Estimated by a model fitted to DFT

compound  space group  case  theory  pair binding energy for (C_Hf-F_O)³⁻ from C_Hf⁴⁻ + F_O⁺ (positive means attraction) [eV]
HfO2  Pca21  C on Hf's site next to F on O's site  ML-predicted HSE06 hybrid DFT  1.68